Properties predicted by machine learning for real and hypothetical materials (not first-principles results):

Crystal & Symmetry & Case & Method & Remark & Result \\
\hline
a-Fe$_{0.52}$H$_{0.48}$ (2.347 g/cm3) & - & - & ML-r2SCAN+rVV10 & a learned potential made the glass & formation energy 0.2 eV/atom \\
Sr4FePaO8 & Cmmm & at 300 K & ML-r2SCAN+U & - & isotopically pure lattice thermal conductivity 2.1 W/(m K) \\